Machine-learning estimates, not calculations

compound & symmetry & case & functional & remark & result \\
\hline
monoclinic HfO2 & P21/c & complex of F substituting for O and one K atom in an interstitial position at nearest-neighbour separation & estimated HSE06 & shallow levels aren't counted & ε(+2/0) above the valence band maximum 5.09 eV \\
quartz (SiO2) & P3221 & substitutional Y on the Si sublattice beside Se in place of one O atom & ML-predicted HSE06 & shallow levels aren't counted & thermodynamic charge transition level (+3/+2) from the valence band 0.88 eV \\